Rough figures, taken from calculations and perturbed at random

We ran approximate DFT-HSE06 on C on the N site next to Si on the B site in zinc-blende boron nitride and found that its (+1/0) charge transition level above the VBM is 0.49 eV. We ran approximate DFT-r2SCAN on O diffusing interstitially in trisilicon tetranitride (space group P6_3/m) (β-phase, charge state 0) and found that its migration barrier height along [0 0 1] is 1.04 eV. When Be on the In site next to a vacant P site in zinc-blende indium monophosphide is calculated with approximate DFT-HSE06, the association energy for (Be_In–Va_P) (q = 0) from Be_In (q = -1) + Va_P (q = +1) (> 0 is attractive) is 0.43 eV. When C on the Al site next to Ga on the Al site in α-aluminum(III) oxide (space group R-3c) is calculated with approximate DFT-HSE06 (remark: C_Al–Ga_Al(-1) has rearranged away from the named sites), the (+1/−1) charge transition level above the VBM is 5.05 eV. We ran approximate DFT-HSE06 on C on the N site next to Zn on the Al site in wurtzite aluminium nitride (space group P6_3mc) and found that its (0/−1) charge transition level above the VBM is 1.54 eV. We ran approximate DFT-HSE06 on C on the O site next to Y on the Zr site in hafnium zirconate (space group Pc) (modeled as an ordered alloy) (remark: the host may rearrange around C_O–Y_Zr(+3); the host may rearrange around C_O(+4)) and found that its association energy for (C_O–Y_Zr) (q = +3) from C_O (q = +4) + Y_Zr (q = -1) (> 0 is attractive) is 0.86 eV. When a vacancy of O next to interstitial H in anatase TiO2 (space group I41/amd) is calculated with approximate DFT-HSE06 (remark: the atom fills the vacancy), the (+3/+1) charge transition level below the CBM is 0.4 eV. When Ta migration by the interstitial mechanism in AlAs (space group F-43m) (zinc-blende, charge +2, unpaired electrons: 3) is calculated with approximate DFT-HSE06 (remark: If the spin changes on the way, to 1 unpaired electrons, the barrier in r2SCAN could be as low as 2.27 eV; If the spin changes on the way, to 1 unpaired electrons, the barrier in HSE06 could be as low as 2.34 eV), the 3D migration energy barrier Em is 1.75 eV.